monoclinic BaZrGe₂O₇ (space group C2) / ML-DFT-r2SCAN / electronic permittivity 3.5
monoclinic Mg₂Zn₄CdTe₄Se₃ (space group Pc) / ML-HSE06, on the structure from r2SCAN+rVV10 / electronic permittivity in HSE06 6.1